Estimated by a model fitted to DFT

Be at a Zn site paired with a Te atom occupying an O site in crystalline InGaZnO4, with Ga and Zn ordered in rows was studied in ML-estimated HSE06, where its binding energy (positive if they attract) (Be_Zn(0) + Te_O(+2) → Be_Zn–Te_O(+2)) equals 1.03 eV.
The N_O substitutional defect and substitutional Lu on the Hf site on neighbouring sites in monoclinic HfO2 was studied in ML-estimated HSE06, where its binding energy (positive if they attract) (Lu_Hf(-1) + N_O(+5) → Lu_Hf–N_O(+4)) equals 1.4 eV.
Within estimated HSE06, a complex of a Zn atom occupying an Al site and a Cl interstitial in alpha-Al2O3 in R-3c (remark: shallow levels aren't counted) is found to have a ε(+2/+1) referenced to the valence band edge of 0.27 eV.
Within ML-estimated HSE06, the first-neighbour pair formed by Be at a site normally held by Ca and one O atom in place of a host F atom in fluorite CaF2 (remark: shallow levels aren't counted) is found to have a transition level below conduction band (+1/0) of 6.94 eV.
Ti on Ge's site next to interstitial K in quartz-type GeO2 was studied in estimated HSE06 (remark: shallow levels aren't counted), where its (+1/-1) level measured from the valence band maximum equals 4.79 eV.
Within surrogate HSE06, interstitial C next to interstitial Co in Si-I (remark: shallow levels aren't counted) is found to have a transition level above valence band (0/-1) of 0.87 eV.
Within ML-predicted HSE06, migration of interstitial gold in CdTe in F-43m (zinc-blende, charge -1) is found to have a migration enthalpy of 0.72 eV.
Within ML-estimated HSE06, the C_O-N_i pair in m-ZrO2 (remark: shallow levels aren't counted) is found to have a ε(+5/+3) above the valence band maximum of 2.13 eV.
The first-neighbour pair formed by the C_i defect and the Fe-on-Sn substitution in α-SnO in P4/nmm was studied in ML-predicted HSE06 (remark: shallow levels aren't counted), where its position of the +2/0 level above the VBM equals 0.41 eV.
Within estimated r2SCAN, vacancy-mediated Zr_Be (V_Be partner) carrying total charge 0 in BeO in P63mc (wurtzite) is found to have a kinetic barrier to long-range diffusion of 2.47 eV.
Within estimated HSE06, P on the C sublattice immediately neighbouring substitutional Zn on the Si site in 4H-SiC is found to have a binding energy (positive if they attract) (P_C(+1) + Zn_Si(-2) → P_C–Zn_Si(-1)) of 1.32 eV.
Within ML-estimated HSE06, a Ta atom occupying a Ga site paired with substitutional Zn on the Ga sublattice in zinc-blende GaSb is found to have a pair binding energy at total charge 0 of 0.05 eV.